Surrogate-model predictions

formula, method, remark, ideal work of separation [J m⁻²]
Pm-3m PrMg(111) on P42/mnm TaO2(101), ML-estimated r²SCAN+rVV10, -, 2.39
Ni(111)–rutile-structured GeO2(101) interface, ML-estimated r²SCAN+rVV10, this method failed a lab check: a work of adhesion's change between two substrates, 1.93
cubic Pd(100) on top of tetragonal Hf3Te2(001), ML-estimated r²SCAN+rVV10, -, 1.73
cubic LiBr(100) on top of rhombohedral B6O(10-11), ML-estimated r²SCAN+rVV10, -, 0.93
trigonal La2O2S(0001) on top of hexagonal InN(0001)A, ML-estimated r²SCAN+rVV10, -, 1.66
trigonal MgBr2(0001) on top of rhombohedral KBrO3(11-20), ML-estimated r²SCAN+rVV10, -, 0.18
cubic PrCd(111) on top of cubic Cu3Au(111), ML-estimated r²SCAN+rVV10, -, 2.38
Y(0001)–La-terminated La2SiO5(010) interface, ML-estimated r²SCAN+rVV10, this method failed a lab check: a work of adhesion's change between two substrates, 1.44
CuPd(110)–KCl(110) interface, ML-estimated r²SCAN+rVV10, this method failed a lab check: a work of adhesion's change between two substrates, 0.63
Fd-3m HfW2(100) on R-3m Bi3Se4(0001), ML-estimated r²SCAN+rVV10, -, 3.38
Im-3m Ta(110) on P6/mmm YSi2(11-20), ML-estimated r²SCAN+rVV10, -, 3.35
hexagonal CdS(0001)A on top of rhombohedral Bi2Se3(0001), ML-estimated r²SCAN+rVV10, -, 0.28
cubic ScPt3(100) on top of cubic TbZn(110), ML-estimated r²SCAN+rVV10, -, 4.05
cubic PrH2(110) on top of cubic ZnSe(110), ML-estimated r²SCAN+rVV10, this method failed a lab check: work of separation, 1.39
P42/mnm V8N(100) on P6222 TaGe2(0001), ML-estimated r²SCAN+rVV10, -, 4.59
monoclinic Nb6C5(11-1) on top of cubic YPt2(111), ML-estimated r²SCAN+rVV10, -, 3.44
rhombohedral RbLuSe2(11-20) on top of rhombohedral KHoS2(0001), ML-estimated r²SCAN+rVV10, -, 0.42
cubic HoRh(110) on top of SnSe(100) [Pnma], ML-estimated r²SCAN+rVV10, this method failed a lab check: work of separation, 1.61
Hf(0001) on HfN(110) (rock salt structure), ML-estimated r²SCAN+rVV10, "this method has passed no lab check, and failed one on pairs that react", 3.76
cubic PrCd(110) on top of tetragonal InGaP2(100) [zincblende (110)], ML-estimated r²SCAN+rVV10, this method failed a lab check: work of separation, 2.16
cubic RuTe2(111) on top of cubic InSb(111)A, ML-estimated r²SCAN+rVV10, -, 1.51
cubic Pd(100) on top of cubic CdSe(110), ML-estimated r²SCAN+rVV10, this method failed a lab check: work of separation, 1.82
trigonal SiTe2(0001) on top of orthorhombic Cd2GeAs4(100), ML-estimated r²SCAN+rVV10, this method failed a lab check: work of separation, 0.36
tetragonal NbP(101) on top of monoclinic As2Te3(100), ML-estimated r²SCAN+rVV10, this method failed a lab check: work of separation, 0.83